Estimates, from a fitted model

# ML-estimated volume per atom [Å³/atom]; ML-estimated highest zone-centre phonon frequency [THz]; ML-estimated room-temperature thermal conductivity [W/(cm K)]; ML-estimated coefficient of linear thermal expansion [10⁻⁶ K⁻¹]; ML-estimated formation energy [eV/atom]
Cs2TaCuSe4: 33.6 8.7 0.0076 24.8 -1.1
Nd3V2N6: 13.40 22 0.075 10.3 -1.5
HoBrO (space group P4/nmm, no. 129): 19.78 16 0.034 17.1 -3.3
Cu0.8Ni0.2S2O6F2: 13.49 43 0.023 18.6 -1.5
Li3P2H10CO11F2: 9.58 93 0.011 26.5 -1.7
TmFeTe3: 26.5 6.2 0.011 14.7 -0.8
CClKO3Sr: 18.06 43 0.016 20.7 -2.4
O7PRb5V: 18.97 31 0.0077 23.9 -2.4
BaSmCuSe3: 26.2 5.7 0.011 14.6 -1.8
Mn0.92Na0.08SbAu: 21.7 5.6 0.066 13.3 -0.20
Y6S4BrN3: 21.1 16 0.030 9.2 -2.2
YPbCSCl: 22.2 33 0.019 15.1 -1.2
YbGeS3: 22.0 12 0.017 11.8 -1.3
La5CuPb3: 31.2 4.4 0.013 14.1 -0.66
SrRhSO6: 12.93 31 0.033 11.2 -1.8
CeB2Ir2Si: 14.14 23 0.048 7.4 -0.8